1. Pd2SrTa5 (space group Immm, orthorhombic): ML-DFT (r2SCAN) B/G 2.40
2. Fe9GaGe2 (space group P4/mmm, tetragonal): ML-DFT (r2SCAN) B/G 2.45
3. CaHf4S8 (space group R-3m, rhombohedral): ML-DFT (r2SCAN) B/G 1.38
4. BaSiTe2Au2S2 (space group P2): ML-r²SCAN+rVV10 B/G 2.81